compound & space group & method & result \\
\hline
C5H4N4O & P21/c, no. 14 & ML-r²SCAN+rVV10 & hole eff. mass 6 mₑ \\
RbCO2N5 & Cc, no. 9 & ML-r²SCAN & hole eff. mass 23 mₑ \\
Be4BO4N & R3m, no. 160 & ML-r²SCAN & hole eff. mass 1.7 mₑ \\
C6H6N6O3 & P21/m, no. 11 & ML-r²SCAN+rVV10 & hole eff. mass 4 mₑ \\
Nb6V3O11 & C2, no. 5 & ML-r²SCAN+U & hole eff. mass 4 mₑ \\
NdH6N6O3 & P-1, no. 2 & ML-r²SCAN+rVV10 & hole eff. mass 8 mₑ \\
Ca15Ge9O32 & P213, no. 198 & ML-r²SCAN & hole eff. mass 18 mₑ \\
K2TiSb2 & Ibam, no. 72 & ML-r²SCAN, averaged at 300 K, over all directions & average effective mass of holes 0.6 mₑ \\
Na2KLaF6 & P21/c, no. 14 & ML-r²SCAN & hole eff. mass 18 mₑ \\
RaZnOsO6 & P312, no. 149 & ML-r²SCAN & hole eff. mass 4 mₑ \\
KTlAu2Br4 & I222 & ML-r²SCAN+rVV10 & hole eff. mass 1.1 mₑ \\
ordered Ba0.8Ca0.2F2 & I4/m, no. 87 & ML-r²SCAN & hole eff. mass 7 mₑ \\
YInTeO6 & P-31c & ML-r²SCAN & hole eff. mass 6 mₑ \\
C7H9AuN4P2 & P-1 & ML-r²SCAN+rVV10 & hole eff. mass 2.6 mₑ \\
Nb2S(SeS3)2 & Pba2 & ML-r²SCAN+rVV10 & hole eff. mass 2.5 mₑ \\
C16H14MnN3O4 & P-1, no. 2 & ML-r²SCAN+rVV10 & hole eff. mass 23 mₑ \\